ML estimates (not first-principles results).

Task: estimate the ML-r2SCAN meta-GGA result for LiVOsSi [No. 216].
Answer: r2SCAN-calculated ε<sub>inf</sub> 28.2

Q: What does ML-HSE06 hybrid DFT give for K<sub>5</sub>YbMo<sub>4</sub>O<sub>16</sub> [No. 15]?
A: The electronic dielectric constant is 2.80.

Q: What does ML-r2SCAN meta-GGA give for SrSb<sub>2</sub>O<sub>6</sub> [No. 9]?
A: The electronic dielectric constant is 3.42.

Task: estimate the ML-r2SCAN meta-GGA result for TlSO3Cl [R-3m, #166].
Answer: r2SCAN-calculated ε<sub>inf</sub> 3.08

Q: What does ML-HSE06 hybrid DFT give for SrIn2Ge3O10 [P21/m]?
A: The electronic dielectric constant is 3.27.

Task: estimate the ML-r2SCAN meta-GGA result for Li13Hf3Te3Se3I17 [C2221].
Answer: electronic dielectric constant 4.35

Task: estimate the ML-HSE06 hybrid DFT result for ErCrMoF11 [C2/m].
Answer: electronic dielectric constant 2.30

Task: estimate the ML-r2SCAN meta-GGA result for LiAl<sub>2</sub>NbC<sub>2</sub>N<sub>6</sub> [No. 63].
Answer: r2SCAN-calculated ε<sub>inf</sub> 6.09

Q: What does ML-r2SCAN meta-GGA give for YTlRe<sub>4</sub>O<sub>16</sub>F<sub>2</sub> [No. 2]?
A: The electronic dielectric constant is 3.16.

Q: What does ML-r2SCAN meta-GGA give for Nd<sub>2</sub>Zr<sub>2</sub>O<sub>7</sub> [No. 108]?
A: The electronic dielectric constant is 4.48.

Q: What does ML-r2SCAN meta-GGA give for MgMnS<sub>2</sub> [No. 31]?
A: The r2SCAN-calculated ε<sub>inf</sub> is 4.57.

Q: What does ML-HSE06 hybrid DFT give for ZnCO3·5H2O [P1]?
A: The electronic dielectric constant is 2.25.

Q: What does ML-r²SCANh give for LiAlGeSe4 [I-4]?
A: The electronic dielectric constant is 5.35.

Q: What does ML-HSE06 hybrid DFT give for ReAl3 [P42/mnm]?
A: The electronic dielectric constant is 16.8.

Task: estimate the ML-r2SCAN meta-GGA result for BaPbAg<sub>2</sub>S<sub>2</sub>F<sub>2</sub> [No. 99].
Answer: electronic dielectric constant 6.00

Task: estimate the ML-r²SCAN and PBEsol result for Gd2O2Te [I4/mmm].
Answer: electronic dielectric constant 7.52